ML-r2SCAN meta-GGA predicts that Ca2Au3Al2 (I41/amd) has a reflectivity at 650 nm of 64.8 %.
ML-r2SCAN meta-GGA predicts that La₅Pb₃C (P6₃/mcm) has a reflectivity at 650 nm of 45.3 %.
ML-r2SCAN meta-GGA predicts that Be₃Ni₂Sb₃Pt₂ (R3̄m) has a reflectivity at 650 nm of 50.6 %.
ML-r2SCAN meta-GGA gives Tb₂S₃B₆ (Cmmm) a reflectivity at 650 nm of 36.9 %.
ML-r2SCAN meta-GGA gives Ta₂V₂₀Ni₂Rh₃W₃ (P4/mmm) a reflectivity at 650 nm of 64.3 %.
ML-r2SCAN meta-GGA predicts that SrMg2Ge (P21/m) has a reflectivity at 650 nm of 49.8 %.
ML-r2SCAN meta-GGA gives Na₃B₂₀ (Cmmm) a reflectivity at 650 nm of 11.9 %.
ML-r2SCAN meta-GGA gives CaNiCd3 (I23) a reflectivity at 650 nm of 62.9 %.
ML-r2SCAN+rVV10 predicts that Ba₂IrPtP (P4/mmm) has a reflectivity at 650 nm of 43.8 %.
ML-r2SCAN meta-GGA predicts that Ca₂Cu₁₂RhAu₃ (P6/mmm) has a reflectivity at 650 nm of 64.3 %.
ML-r2SCAN meta-GGA gives Sc₆GeAs₃P₂ (C2/m) a reflectivity at 650 nm of 39.5 %.
ML-r2SCAN meta-GGA predicts that SrPd₂As (Pnma) has a reflectivity at 650 nm of 42.7 %.
ML-r2SCAN meta-GGA gives Pt₆Mg₅B₂ (P6̄2m) a reflectivity at 650 nm of 58.9 %.
ML-r2SCAN meta-GGA predicts that CaYAuSn (F4̄3m) has a reflectivity at 650 nm of 47.3 %.
ML-r2SCAN meta-GGA predicts that Sc₃ThAl₃Sn₂ (P6̄2m) has a reflectivity at 650 nm of 54.8 %.
ML-r2SCAN meta-GGA gives ZnCr₂Pd₂PtO₉ (P4̄m2) a reflectivity at 650 nm of 29.7 %.
ML-r2SCAN meta-GGA gives Ti₆NiP₂ (P6̄2m) a reflectivity at 650 nm of 58.4 %.
ML-r2SCAN meta-GGA gives Y₂PdW (Amm2) a reflectivity at 650 nm of 54.0 %.
ML-r2SCAN meta-GGA gives LaNiIrGa₂ (I4̄m2) a reflectivity at 650 nm of 56.2 %.
ML-r2SCAN+rVV10 gives SiSr₂Pd (Cmcm) a reflectivity at 650 nm of 47.2 %.
ML-r2SCAN+rVV10 predicts that Ba₂Sr₃Zn₃In (Pmmm) has a reflectivity at 650 nm of 60.4 %.
ML-r2SCAN meta-GGA gives Sr₆RhIr₂Rb (R3) a reflectivity at 650 nm of 43.7 %.
ML-r2SCAN meta-GGA gives Sc₂In₅Ge₂ (P4/mmm) a reflectivity at 650 nm of 69.0 %.
ML-r2SCAN meta-GGA gives Pt₂Ag₂Bi (C2/m) a reflectivity at 650 nm of 59.2 %.